Estimated by a model fitted to DFT

pentatitanium trisilicide (10−10) covered by rhodium (111) was studied in estimated r²SCAN+rVV10 (remark: this method has passed no lab check, and failed one on pairs that react), where its work of separation W_sep equals 5.73 J/m².

a hexagonal dysprosium (0001)/silicon carbide (110) [F-43m] stack was studied in estimated r²SCAN+rVV10 (remark: this method failed a lab check: work of separation), where its work of separation W_sep equals 3.69 J/m².

a L12 NbIr3 (110)/tetragonal MnGa (001) stack was studied in estimated r²SCAN+rVV10, where its work of separation W_sep equals 5.29 J/m².

Within estimated r²SCAN+rVV10, a hexagonal rhenium (0001)/hexagonal LaGa2 (10-11) stack is found to have a work of separation W_sep of 3.08 J/m².